Estimated by a model fitted to DFT

{"formula": "silicon", "case": "nearest-neighbor pair of Sb substituting for Si and Ag replacing a Si atom", "xc": "ML-HSE06", "complex binding energy, Ag_Si(-1) + Sb_Si(+1) → Ag_Si–Sb_Si(0) [eV]": 0.76}
{"formula": "zinc-blende GaAs", "sg": "F-43m", "case": "Zn substituting for Ga beside Mo substituting for Ga", "xc": "ML-estimated HSE06", "energy released by the reaction Mo_Ga(+1) + Zn_Ga(-1) → Mo_Ga–Zn_Ga(0) [eV]": 0.34}
{"formula": "wurtzite GaN", "sg": "P63mc", "case": "substitutional Ge on the Ga site with Zr at a site normally held by Ga as its nearest neighbour", "xc": "ML-HSE06", "pair binding energy (Ge_Ga(+1) + Zr_Ga(+1) + e⁻ → Ge_Ga–Zr_Ga(+1)) [eV]": -0.38}
{"formula": "bixbyite In2O3", "case": "one Ti atom in place of a host In atom next to Li at a site normally held by In", "xc": "surrogate HSE06", "remark": "shallow levels aren't counted", "thermodynamic charge transition level (0/-1) from the valence band [eV]": 0.9}
{"formula": "BN", "case": "0 state of Ge atom at an interstitial site, zinc-blende", "xc": "ML-estimated HSE06", "migration enthalpy [eV]": 1.93}
{"formula": "LiTaO3", "sg": "R3c", "case": "Ga_O–V_O complex in the +1 charge state, rhombohedral", "xc": "ML-estimated r2SCAN", "hopping barrier for long-range diffusion [eV]": 2.71}
{"formula": "wurtzite AlN", "sg": "P63mc", "case": "lanthanum substituting for aluminum paired with selenium at a nitrogen site", "xc": "ML-HSE06", "remark": "shallow levels aren't counted", "E(+1/0) − E_VBM [eV]": 5.09}
{"formula": "monoclinic HfO2", "case": "Cu on Hf's site next to Hf on O's site", "xc": "surrogate HSE06", "binding energy (positive if they attract) (Cu_Hf(-3) + Hf_O(-1) → Cu_Hf–Hf_O(-4)) [eV]": 1.57}
{"formula": "alpha-BeO", "case": "C_O-S_O complex", "xc": "estimated HSE06", "reaction energy gain for C_O(-1) + S_O(0) → C_O–S_O(-1) [eV]": 0.61}
{"formula": "HfSiO4", "sg": "I41/amd", "case": "complex of boron replacing a hafnium atom and lutetium substituting for silicon", "xc": "ML-predicted HSE06", "energy lowering upon pairing, B_Hf(-2) + Lu_Si(-1) → B_Hf–Lu_Si(-3) [eV]": 0.35}
{"formula": "ordered zinc-blende Si₀.₅Ge₀.₅", "sg": "F4̄3m", "case": "vanadium diffusing interstitially, +1 charge state", "xc": "ML-predicted HSE06 hybrid DFT", "migration barrier [eV]": 1.14}
{"formula": "Al2O3", "sg": "R-3c", "case": "Ge on interstitial sites, q = +2, corundum", "xc": "estimated HSE06", "migration enthalpy [eV]": 2.48}
{"formula": "rutile SnO2", "case": "Cl on the O sublattice with the Si-on-Sn substitution as its nearest neighbour", "xc": "ML-HSE06", "remark": "shallow levels aren't counted", "ε(+2/+1) − E_V [eV]": 0.22}
{"formula": "monoclinic ZrO2", "sg": "P21/c", "case": "extra, interstitial Cr atom beside a B atom occupying a Zr site", "xc": "estimated HSE06", "binding energy (positive if they attract) (Fermi level at the conduction band's bottom) [eV]": 1.51}
{"formula": "rhombohedral YOF", "case": "Ca_Y with a neighbouring V_Y carrying total charge -4", "xc": "estimated r2SCAN", "migration enthalpy [eV]": 2.86}
{"formula": "4H-SiC", "case": "complex of a Be_C substitution and a Ge atom occupying a Si site", "xc": "surrogate HSE06", "remark": "shallow levels aren't counted", "E(-1/-2) − E_VBM [eV]": 1.66}
{"formula": "zinc-blende ZnSe", "case": "complex of C in place of one Se atom and Mg in place of one Zn atom", "xc": "surrogate HSE06", "remark": "shallow levels aren't counted", "(-1/-2) level measured from the valence band maximum [eV]": 1.18}
{"formula": "B4 ZnO", "case": "substitutional F on the O site and substitutional As on the O site side by side", "xc": "ML-HSE06", "remark": "shallow levels aren't counted", "E(+1/0) − E_VBM [eV]": 1.17}
{"formula": "β-Si3N4", "case": "Ba at a Si site next to a K interstitial", "xc": "ML-HSE06", "complex binding energy for total charge 0 [eV]": 1.33}
{"formula": "hexagonal La2O3", "case": "one C atom in place of a host O atom directly beside one F atom in place of a host O atom", "xc": "ML-estimated HSE06", "binding energy (positive if they attract) (C_O(-2) + F_O(+1) → C_O–F_O(-1)) [eV]": 0.46}
{"formula": "anatase TiO2", "case": "oxygen vacancy beside silver on the titanium site", "xc": "ML-predicted HSE06", "binding energy of the complex formed via Ag_Ti(-1) + v_O(+2) → Ag_Ti–v_O(+1) [eV]": 0.79}
{"formula": "AlAs", "case": "+3 state of N_As–V_As pair, zinc-blende", "xc": "estimated HSE06", "kinetic barrier to long-range diffusion [eV]": 2.23}
{"formula": "SnO", "sg": "P4/nmm", "case": "Re migration by the interstitial mechanism, tetragonal, charge +2", "xc": "surrogate HSE06", "kinetic barrier to long-range diffusion [eV]": 1.25}
{"formula": "MgO", "sg": "Fm-3m", "case": "Ge migration by the vacancy mechanism, rock-salt, on Mg's site, paired with a vacancy of Mg, charge -2", "xc": "ML-estimated r2SCAN", "rate-limiting migration barrier [eV]": 2.16}